Estimates for ideal, clean interfaces

| Compound | Theory | Remark | Work of separation [J m⁻²] |
|---|---|---|---|
| WB2(0001) on top of CrO2(101) | ML-predicted r2SCAN+rVV10 | - | 4.2 |
| ZrNi3(0001) on top of Li2Te(111) | ML-predicted r2SCAN+rVV10 | this method failed a lab check: work of separation | 1.1 |